Estimates from a network trained on simulations (not calculations).

largely disordered IrMg–a-HfO2 interface, with 7 O/nm² at the interface
functional: ML-DFT (r2SCAN)
remark: a learned potential made the glass; this method failed a lab check
Φm,eff: 4.36 eV

tin monoselenide (No. 62), In incorporated on the Sn sublattice (In_Sn)
functional: ML-DD-RSH-CAM
remark: further charges may be stable
trap level Et − Ev (0/-1): 0.25 eV

Li5BiBrClF6 (P21/m)
functional: ML-hybrid DFT (HSE06)
predicted electronic band gap: 5.23 eV

LaNi3Pb2 (No. 191), neutral Ni vacancy defect (Vac_Ni), nickel-rich environment
functional: ML-DFT (r2SCAN)
formation energy E_f: 0.02 eV

Ca4Zn8Se9S3 (Cmc21)
functional: ML-HSEsol
static dielectric constant κ: 11.5

CdZnSe2 (No. 122), (111) slab, from the bulk band edges
functional: ML-DFT (r2SCAN)
E_vac − E_VBM: 5.98 eV

La10AlGaS8 (I-42m)
functional: ML-DFT (r2SCAN)
bulk resistivity at room temperature: 51 micro-ohm cm

Sr2AlSiGeAs3 (No. 14)
functional: ML-DFT (r2SCAN)
remark: without LO-TO splitting
maximum zone-center phonon frequency (no LO-TO splitting): 414 1/cm